melt-quenched amorphous Si–W–O–N (28 at.% Si, 4.6 at.% W, 62.7 at.% O and 4.7 at.% N) by ML-r2SCAN+rVV10 (remark: a learned potential made the glass) => density 2.98 g/cm³
Fr-Zn compound Fr₆Zn₇ [No. 139], (001)-oriented surface by ML-GGA-PBEsol => work function 1.86 eV
In0.25Ga0.75As/In0.3125Ga0.6875As0.75Sb0.25 on AlAs0.375Sb0.625(001) by ML-HSE06+SOC (remark: this method failed a lab check) => electron barrier from the first layer into the second 0.08 eV
PbOs/amorphous HfO₂ interface by ML-r²SCAN (remark: a learned potential made the glass; this method failed a lab check) => effective work function 4.17 eV